ML estimates for real and hypothetical materials (not first-principles results):

AgAlP2Se6 (#5) by ML-r2SCAN+rVV10 => isotope-pure κ_ph at T = 300 K, averaged over directions (BTE, r2SCAN) 0.85 W/(m·K)